{"formula": "InErP2", "sg": "P21", "xc": "ML-GW (G0W0 from r²SCAN)", "remark": "4f levels left out", "predicted band gap [eV]": 1.43}
{"formula": "TiB2O5", "sg": "C2/c", "xc": "ML-DFT-HSE06", "predicted band gap [eV]": 4.10}
{"formula": "CaSn2Se3", "sg": "R-3m", "xc": "ML-HSEsol", "predicted band gap [eV]": 0.63}
{"formula": "Hg4YGa7O16", "sg": "R-3m", "xc": "ML-DFT-HSE06", "predicted band gap [eV]": 2.22}
{"formula": "NbGeH", "sg": "P-6m2", "xc": "ML-DFT-HSE06", "predicted band gap [eV]": 0.00}
{"formula": "TaHPo2", "sg": "R3m", "xc": "ML-DFT-HSE06", "predicted band gap [eV]": 1.34}
{"formula": "LiAl4Sn3BiS12", "sg": "P-1", "xc": "ML-DFT-HSE06", "predicted band gap [eV]": 1.88}
{"formula": "Ca3CdCl8", "sg": "R-3m", "xc": "ML-DFT-HSE06", "predicted band gap [eV]": 5.37}
{"formula": "NaCaSi4", "sg": "R-3m", "xc": "ML-DFT-HSE06", "predicted band gap [eV]": 0.00}
{"formula": "NaRh3", "sg": "R-3m", "xc": "ML-DFT-HSE06", "predicted band gap [eV]": 0.00}
{"formula": "K4Hf3Ag12PtO16", "sg": "Cc", "xc": "ML-DFT-HSE06", "predicted band gap [eV]": 2.23}
{"formula": "C17H13BrO2Sn", "sg": "P-1", "xc": "ML-DFT-HSE06", "predicted band gap [eV]": 3.55}